Output of a DFT surrogate for materials that may not exist:

ML-DFT-r2SCAN run on MoPd₄Os₄ (I4/mmm) finished: elastic stiffness C33 = 420 GPa